Estimated by a model fitted to DFT

## tetragonal SrTiO3, nearest-neighbour pair of K occupying one Ti site and As substituting for Ti
ML-predicted HSE06 results
remark: shallow levels aren't counted
transition level below conduction band (+2/0): 2.54 eV

## rutile GeO2, complex of substitutional Ta on the Ge sublattice and W replacing a Ge atom
surrogate HSE06 results
remark: shallow levels aren't counted
+3/+2 transition level relative to the CBM (downward): 1.48 eV